ML estimates for possibly hypothetical materials:

crystal, symmetry, case, functional, valence band maximum below the vacuum level [eV]
Zn₂Ge₂AsP₃(111̄), "C2, No. 5", from the bulk band edges, ML-DFT-r2SCAN, 5.23